Estimates from a network trained on simulations for real and hypothetical materials (not calculations)

According to ML-r2SCAN meta-GGA, the (10-14) surface of RhY3 (R-3c) has a surface energy of 1.06 J/m2. At the ML-r²SCAN+rVV10 level, a Ca5F5H6O7Tl(10-1) slab (Pm) shows a surface energy of 0.72 J/m2.